Surrogate-model predictions

When La on Ge's site next to Li on Ge's site in rutile GeO2 in P42/mnm is calculated with ML-HSE, the association energy (La_{Ge}⁻ + Li_{Ge}²⁻ → (La_{Ge}–Li_{Ge})³⁻, positive = bound) is 0.25 eV.
When the scandium-sodium pair (Sc_{Hf}–Na_{i}) in HfZrO4 in No. 7 (alloy in an ordered configuration) is calculated with ML-HSE, the association energy (Sc_{Hf}⁻ + Na_{i}⁻ → (Sc_{Hf}–Na_{i})²⁻, positive = bound) is 0.12 eV.
When the strontium-zirconium pair (SrGa–ZrGa) in zinc-blende GaAs is calculated with ML-estimated HSE, the association energy (Sr_{Ga}⁻ + Zr_{Ga}⁺ → (Sr_{Ga}–Zr_{Ga})⁰, positive = bound) is 0.32 eV.
When W on Ga's site next to interstitial F in wurtzite GaN in P63mc is calculated with surrogate HSE, the association energy (EF at midgap, positive = bound) is 1.37 eV.
We ran ML-estimated HSE on the iron-magnesium pair (FeIn–MgIn) in zinc-blende InP in No. 216 and found that its association energy (Fe_{In}⁰ + Mg_{In}⁻ → (Fe_{In}–Mg_{In})⁻, positive = bound) is 0.03 eV.
We ran estimated HSE on the phosphorus-vacancy pair (PO–VY) in cubic Y2O3 and found that its association energy (P_{O}³⁺ + V_{Y}³⁻ → (P_{O}–V_{Y})⁰, positive = bound) is 4.96 eV.
We ran ML-HSE on the indium-carbon pair (In_{Ti}–C_{i}) in tetragonal SrTiO3 and found that its association energy (neutral defects, positive = bound) is 2.65 eV.
We ran surrogate HSE on the calcium-vacancy pair (CaZr–VZr) in monoclinic ZrO2 in No. 14 and found that its association energy (Fermi level at the host's own trapped hole's level, positive = bound) is 1.23 eV.
We ran surrogate HSE on the boron-antimony pair (BSi–SbGe) in zinc-blende SiGe in No. 216 (alloy in an ordered configuration) and found that its association energy (EF at midgap, positive = bound) is 0.51 eV.
When the chlorine-sodium pair (Cl_{i}–Na_{i}) in CuAu-type InGaAs2 (alloy in an ordered configuration) is calculated with ML-estimated HSE, the association energy (Cl_{i}⁺ + Na_{i}⁺ → (Cl_{i}–Na_{i})²⁺, positive = bound) is 0.03 eV.
When the cadmium-vacancy pair (CdHf–VHf) in monoclinic HfO2 in No. 14 is calculated with ML-estimated HSE, the association energy (Cd_{Hf}⁰ + V_{Hf}⁰ → (Cd_{Hf}–V_{Hf})⁰, positive = bound) is 1.14 eV.
When the germanium-lithium pair (Ge_{i}–Li_{i}) in diamond-cubic Ge is calculated with estimated HSE, the association energy (neutral defects, positive = bound) is 0.56 eV.
We ran ML-predicted HSE on interstitial iron neighboring interstitial vanadium in diamond cubic Si and found that its association energy (neutral defects, positive = bound) is 0.74 eV.
When the hafnium-rhenium pair (HfSi–ReSi) in beta-Si3N4 is calculated with ML-predicted HSE, the association energy (Hf_{Si}²⁻ + Re_{Si}⁻ → (Hf_{Si}–Re_{Si})³⁻, positive = bound) is 0.33 eV.
When the beryllium-magnesium pair (BeAl–MgAl) in alpha-Al2O3 in No. 167 is calculated with surrogate HSE, the association energy (neutral defects, positive = bound) is 0.88 eV.
When the copper-hydrogen pair (Cu_{Ti}–H_{i}) in anatase (TiO2) is calculated with surrogate HSE, the association energy (Cu_{Ti}⁰ + H_{i}⁺ → (Cu_{Ti}–H_{i})⁺, positive = bound) is 0.39 eV.
We ran ML-HSE on the hafnium-tungsten pair (HfIn–WIn) in bixbyite In2O3 and found that its association energy (Hf_{In}⁺ + W_{In}³⁺ → (Hf_{In}–W_{In})⁴⁺, positive = bound) is -0.91 eV.
When the tin-vacancy pair (SnSi–VSi) in low quartz (SiO2) is calculated with ML-estimated HSE, the association energy (neutral defects, positive = bound) is 1.53 eV.
When the germanium-indium pair (GeZn–InZn) in wurtzite ZnO in No. 186 is calculated with ML-estimated HSE, the association energy (Ge_{Zn}²⁺ + In_{Zn}⁺ → (Ge_{Zn}–In_{Zn})³⁺, positive = bound) is -0.9 eV.
We ran surrogate HSE on the barium-carbon pair (BaHf–CO) in HfSiO4 in No. 141 and found that its association energy (Ba_{Hf}²⁻ + C_{O}⁺ → (Ba_{Hf}–C_{O})⁻, positive = bound) is 1.87 eV.
When an interstitial Mn atom complexed with a B dopant on a Zn site in ZnTe in F$\bar{4}$3m is calculated with ML-estimated HSE, the association energy (neutral defects, positive = bound) is 1.05 eV.
We ran ML-HSE on the molybdenum-chromium pair (Mo_{Ca}–Cr_{i}) in alpha-CaF2 and found that its association energy (EF at midgap, positive = bound) is 0.25 eV.
When the carbon-nitrogen pair (C_{i}–N_{i}) in 2H-WSe2 is calculated with ML-predicted HSE, the association energy (C_{i}⁰ + N_{i}⁻ → (C_{i}–N_{i})⁻, positive = bound) is 1.8 eV.
We ran ML-estimated HSE on Hf on Ga's site next to interstitial O in InGaZnO4 in P2/m (an ordered alloy) and found that its association energy (Hf_{Ga}⁺ + O_{i}⁺ → (Hf_{Ga}–O_{i})²⁺, positive = bound) is -0.13 eV.